Estimated by a model fitted to DFT

Within ML-estimated r²SCAN+rVV10, P-3m1 Ta2C(01-11) on I4/mmm ZrH2(101) is found to have an interfacial work of separation of 3.03 J/m².
Within ML-estimated r²SCAN+rVV10, the cubic SrMg(100)/tetragonal ZnGa<sub>2</sub>Te<sub>4</sub>(100) interface (remark: this method failed a lab check: work of separation) is found to have an interfacial work of separation of 1.75 J/m².
Within ML-estimated r²SCAN+rVV10, the cubic TmAu(110)/rhombohedral Zr<sub>3</sub>O(0001) interface is found to have an interfacial work of separation of 2.96 J/m².
Within ML-estimated r²SCAN+rVV10, Cmcm ScGe(010) on Pm-3m SrTiO3(110) (remark: this method failed a lab check: work of separation) is found to have an interfacial work of separation of 1.5 J/m².
the monoclinic TiO(001)/antiperovskite Ti<sub>3</sub>AlC(110) interface was studied in ML-estimated r²SCAN+rVV10, where its interfacial work of separation equals 3.25 J/m².
R-3c Ti2O3(0001) on Fm-3m Ni(111) was studied in ML-estimated r²SCAN+rVV10, where its interfacial work of separation equals 2.69 J/m².
Pm-3m ThRh3(110) on P-62m Pt2Ge(10-11) was studied in ML-estimated r²SCAN+rVV10, where its interfacial work of separation equals 3.79 J/m².
the orthorhombic Cu<sub>3</sub>Sn(001)/tetragonal CuAu(110) interface was studied in ML-estimated r²SCAN+rVV10, where its interfacial work of separation equals 2.22 J/m².
Cmcm TaB(001) on P63/mmc PdTe(10-11) was studied in ML-estimated r²SCAN+rVV10, where its interfacial work of separation equals 2.85 J/m².
the B32 LiGa(111)/trigonal Sc<sub>2</sub>C(0001) interface was studied in ML-estimated r²SCAN+rVV10, where its interfacial work of separation equals 1.62 J/m².
Within ML-estimated r²SCAN+rVV10, the face-centered cubic Ag(110)/hexagonal AlB<sub>2</sub>(10-12) interface is found to have an interfacial work of separation of 2.04 J/m².
Pnma Ru2Si(001) on Cc Ga2Se3(010) was studied in ML-estimated r²SCAN+rVV10 (remark: this method failed a lab check: work of separation), where its interfacial work of separation equals 2.27 J/m².
the scheelite-type CaZnF<sub>4</sub>(001)/orthorhombic ZnSiN<sub>2</sub>(010) interface was studied in ML-estimated r²SCAN+rVV10, where its interfacial work of separation equals 2.33 J/m².
P-3m1 PtSe2(0001) on Pmn21 Cu3PSe4(010) was studied in ML-estimated r²SCAN+rVV10 (remark: this method failed a lab check: work of separation), where its interfacial work of separation equals 0.41 J/m².
Within ML-estimated r²SCAN+rVV10, Sn(100) deposited on TaN-terminated Ta<sub>2</sub>N(10−11) (ε-Fe2N structure) (remark: this method has passed no lab check, and failed one on pairs that react) is found to have an interfacial work of separation of 1.89 J/m².
Within ML-estimated r²SCAN+rVV10, the cubic GaSb(100)/cubic CuI(100) interface is found to have an interfacial work of separation of 0.77 J/m².
the tetragonal V<sub>3</sub>B<sub>2</sub>(110)/cubic ZnGa<sub>2</sub>O<sub>4</sub>(110) interface was studied in ML-estimated r²SCAN+rVV10 (remark: this method failed a lab check: work of separation), where its interfacial work of separation equals 4.06 J/m².
R3m NiS(11-20) on Fm-3m Ag(111) was studied in ML-estimated r²SCAN+rVV10, where its interfacial work of separation equals 1.43 J/m².
the ε-ZnO<sub>2</sub>H<sub>2</sub>(001)/brownmillerite Ca<sub>2</sub>Al<sub>2</sub>O<sub>5</sub>(010) interface was studied in ML-estimated r²SCAN+rVV10, where its interfacial work of separation equals 1.89 J/m².
the hexagonal YCu<sub>5</sub>(10-10)/hexagonal Pt<sub>2</sub>B(0001) interface was studied in ML-estimated r²SCAN+rVV10, where its interfacial work of separation equals 4.01 J/m².
the cubic SrMg(110)/hexagonal Ba<sub>4</sub>Ta<sub>2</sub>O<sub>9</sub>(0001) interface was studied in ML-estimated r²SCAN+rVV10 (remark: this method failed a lab check: work of separation), where its interfacial work of separation equals 0.93 J/m².
Within ML-estimated r²SCAN+rVV10, the hexagonal YCu<sub>5</sub>(10-10)/orthorhombic MoP<sub>2</sub>(010) interface is found to have an interfacial work of separation of 2.83 J/m².
Within ML-estimated r²SCAN+rVV10, the Co2Si-type Ni<sub>2</sub>Ge(100)/tetragonal Hf<sub>3</sub>Te<sub>2</sub>(001) interface is found to have an interfacial work of separation of 1.05 J/m².
the face-centered cubic Pt(100)/cubic BP(100) interface was studied in ML-estimated r²SCAN+rVV10 (remark: this method failed a lab check: work of separation), where its interfacial work of separation equals 4.72 J/m².
the cubic LaNi<sub>2</sub>(111)/hexagonal WN(0001) interface was studied in ML-estimated r²SCAN+rVV10, where its interfacial work of separation equals 4.18 J/m².
Within ML-estimated r²SCAN+rVV10, the cubic BaMoO<sub>3</sub>(111)/monoclinic Pt<sub>3</sub>Si(11-1) interface is found to have an interfacial work of separation of 3.78 J/m².
the tetragonal MnGa(001)/rhombohedral KLaS<sub>2</sub>(10-14) interface was studied in ML-estimated r²SCAN+rVV10 (remark: this method failed a lab check: work of separation), where its interfacial work of separation equals 0.97 J/m².
Within ML-estimated r²SCAN+rVV10, the monoclinic ZrTe<sub>3</sub>(001)/tetragonal Ti<sub>5</sub>Se<sub>4</sub>(100) interface is found to have an interfacial work of separation of 0.4 J/m².
the pyrite-type PdSb<sub>2</sub>(111)/trigonal CaI<sub>2</sub>(0001) interface was studied in ML-estimated r²SCAN+rVV10 (remark: this method failed a lab check: work of separation), where its interfacial work of separation equals 0.47 J/m².
the face-centered cubic Pd(110)/cubic ScAl<sub>3</sub>(100) interface was studied in ML-estimated r²SCAN+rVV10, where its interfacial work of separation equals 4.52 J/m².
the tetragonal TiAl<sub>3</sub>(101)/t-ZrO<sub>2</sub>(101) interface was studied in ML-estimated r²SCAN+rVV10 (remark: this method failed a lab check: work of separation), where its interfacial work of separation equals 1.59 J/m².
Within ML-estimated r²SCAN+rVV10, the FeB-type TiB(001)/rhombohedral CuGaO<sub>2</sub>(01-12) interface (remark: this method failed a lab check: work of separation) is found to have an interfacial work of separation of 3.13 J/m².